Machine-learning estimates, not calculations

Compound	Symmetry	Case	Method	Remark	Result
HfO2 (hafnium oxide)	Pca2_1	zirconium–niobium complex (Zr_Hf–Nb_Hf)	ML-HSE06	shallow levels aren't counted	ε(4−/5−) − Ev 5.96 eV
corundum (alumina)	-	tantalum–sulfur complex (Ta_Al–S_O)	estimated HSE06	shallow levels aren't counted	ε(4+/2+) − Ev 0.89 eV
4H-silicon carbide	-	lithium–fluorine complex (Li_i–F_i)	ML-estimated HSE06	shallow levels aren't counted	ε(2+/0) − Ev 0.56 eV
cubic scandium oxide	-	sulfur–iron complex (S_O–Fe_Sc)	ML-HSE06	shallow levels aren't counted	ε(2−/3−) − Ev 5.67 eV
cubic indium oxide	-	tin–rhenium complex (Sn_In–Re_In)	ML-HSE06	shallow levels aren't counted	ε(5+/4+) − Ev 0.92 eV
MgO (magnesium oxide)	-	titanium–calcium complex (Ti_Mg–Ca_Mg)	ML-predicted HSE06	shallow levels aren't counted	ε(2+/+) − Ev 3.09 eV
low quartz (silica)	-	beryllium–silver complex (Be_Si–Ag_Si)	surrogate HSE06	shallow levels aren't counted	acceptor ionization energy (0/−) 1.82 eV
anatase TiO2	I41/amd	P on Ti's site next to S on O's site	surrogate HSE06	shallow levels aren't counted	ε(3+/+) − Ev 2.23 eV
ZnO (zinc oxide)	-	copper–vacancy complex (Cu_i–V_Zn)	surrogate HSE06	shallow levels aren't counted	acceptor ionization energy (0/−) 1.87 eV
zinc-blende SiGe	F-43m	C on Si's site next to Ta on Ge's site, an ordered alloy	ML-estimated HSE06	shallow levels aren't counted	ε(+/0) − Ev 0.96 eV
cuprite (cuprous oxide)	-	hydrogen–fluorine complex (H_i–F_O)	ML-HSE06	shallow levels aren't counted	acceptor ionization energy (0/−) 1.62 eV
ZrSiO4	I41/amd	Cu on Zr's site next to interstitial F	surrogate HSE06	shallow levels aren't counted	acceptor ionization energy (0/−) 1.03 eV